tetragonal SnReF$_{6}$ (tin rhenium fluoride) in P4$_{2}$/m by ML-r2SCAN meta-GGA → hole mass 12.5 m_e
monoclinic BaCaCoO$_{4}$ (barium calcium cobalt oxide) in C2/c by ML-r2SCAN+U → hole mass 9.4 m_e